Neural-network predictions for possibly hypothetical materials (not calculations)

[ML-r2SCAN+rVV10] Ba3Si3Sn2Se3S8 (R3m), calculated at 300 K: κ_lat without phonon-isotope scattering = 0.6 W m-1 K-1
[ML-r²SCAN] CaAs2O6 (P-31m), calculated at 300 K: κ_lat without phonon-isotope scattering = 17 W m-1 K-1
[ML-r²SCAN] SiAg4GeS6 (Cmc21), temperature: 300: mean κ_lat at 300 K with no phonon–isotope scattering (r2SCAN phonon BTE) = 0.4 W m-1 K-1
[ML-r²SCAN] Sr2MgTeO6 (Fm-3m), calculated at 300 K: κ_lat without phonon-isotope scattering = 4 W m-1 K-1
[ML-r²SCAN] Ag2V4O11 (C2/m), at 300 K: κ_lat without phonon-isotope scattering = 1.8 W m-1 K-1
[ML-r²SCAN] Ba2LaCu5S6 (Cc): mean κ_lat at 300 K with no phonon–isotope scattering (r2SCAN phonon BTE) = 0.8 W m-1 K-1
[ML-r2SCAN+rVV10] AgCd2AlTe4 (Cm), at 300 K: κ_lat without phonon-isotope scattering = 1.2 W m-1 K-1
[ML-r²SCAN] Hf3GeO8 (P2/c), at 300 K: κ_lat without phonon-isotope scattering = 5 W m-1 K-1
[ML-r²SCAN] Al4SiO8 (C2/m), calculated at 300 K: κ_lat without phonon-isotope scattering = 28 W m-1 K-1
[ML-r²SCAN] VK2O4 (I41/a), calculated at 300 K: κ_lat without phonon-isotope scattering = 1.0 W m-1 K-1
[ML-r²SCAN] GdBiFe2O6 (P-1), calculated at 300 K: κ_lat without phonon-isotope scattering = 2.6 W m-1 K-1
[ML-r²SCAN] K9Rb3Al4Te12 (P21/c), temperature: 300: mean κ_lat at 300 K with no phonon–isotope scattering (r2SCAN phonon BTE) = 0.25 W m-1 K-1
[ML-r2SCAN+U] PaPuO4 (R-3m), calculated at 300 K: κ_lat without phonon-isotope scattering = 9 W m-1 K-1
[ML-r2SCAN+rVV10] BaLa2ZnTe5 (Imm2): mean κ_lat at 300 K with no phonon–isotope scattering (r2SCAN phonon BTE) = 0.7 W m-1 K-1
[ML-r2SCAN+U] cobalt manganite (CoMn2O4) (I41/amd), calculated at 300 K: κ_lat without phonon-isotope scattering = 20 W m-1 K-1
[ML-r2SCAN+rVV10] Ba2CeThAs4 (Imma), temperature: 300: mean κ_lat at 300 K with no phonon–isotope scattering (r2SCAN phonon BTE) = 6 W m-1 K-1
[ML-r²SCAN] CaGa2Se2S2 (Cccm), calculated at 300 K: κ_lat without phonon-isotope scattering = 1.9 W m-1 K-1
[ML-r²SCAN] ZnGa2GeN4 (I-42m), at 300 K: κ_lat without phonon-isotope scattering = 102 W m-1 K-1
[ML-r²SCAN] SrMoN3 (P1): mean κ_lat at 300 K with no phonon–isotope scattering (r2SCAN phonon BTE) = 6 W m-1 K-1
[ML-r²SCAN] GeBi2Ir6Pt3S12 (P21/c): mean κ_lat at 300 K with no phonon–isotope scattering (r2SCAN phonon BTE) = 9 W m-1 K-1
[ML-r²SCAN] K4OsO6 (R-3c): mean κ_lat at 300 K with no phonon–isotope scattering (r2SCAN phonon BTE) = 1.2 W m-1 K-1
[ML-r²SCAN] NaLa2SbO6 (P21/c): mean κ_lat at 300 K with no phonon–isotope scattering (r2SCAN phonon BTE) = 2.7 W m-1 K-1
[ML-r2SCAN+U] Ge2WF8 (P-1), at 300 K: κ_lat without phonon-isotope scattering = 1.0 W m-1 K-1
[ML-r²SCAN] PdInNbO6 (P42nm), calculated at 300 K: κ_lat without phonon-isotope scattering = 12 W m-1 K-1